monoclinic ordered Mg$_{0.5}$Zn$_{0.5}$SiO$_3$ in C2/c, monoclinic | ML-r2SCAN meta-GGA | isotopically pure average lattice thermal conductivity at room temperature (r2SCAN, BTE) 6.6 W/m-K
LiNbO3 in R3c, temperature: 300 | ML-r2SCAN meta-GGA | isotopically pure average lattice thermal conductivity at room temperature (r2SCAN, BTE) 4.9 W/m-K
monoclinic Ba$_2$Ge$_3$O$_8$ in P2$_1$/c, monoclinic, temp. 300 K | ML-r2SCAN meta-GGA | monoisotopic lattice thermal conductivity 1.12 W/m-K
monoclinic YInS$_3$ in P2$_1$/m, monoclinic, temp. 300 K | ML-r2SCAN+rVV10 | monoisotopic lattice thermal conductivity 1.98 W/m-K
triclinic Sr$_3$HgGe$_2$As$_8$ in P1, triclinic | ML-r2SCAN meta-GGA | isotopically pure average lattice thermal conductivity at room temperature (r2SCAN, BTE) 0.79 W/m-K
RbLi2TaO4 in I-42m | ML-r2SCAN meta-GGA | isotopically pure average lattice thermal conductivity at room temperature (r2SCAN, BTE) 2.99 W/m-K
orthorhombic RaLu$_2$CuO$_5$ in Pnma, orthorhombic, temp. 300 K | ML-r2SCAN meta-GGA | monoisotopic lattice thermal conductivity 4.0 W/m-K
NiGa2O4 in Cm, at 300 K | ML-r2SCAN+U | monoisotopic lattice thermal conductivity 20.5 W/m-K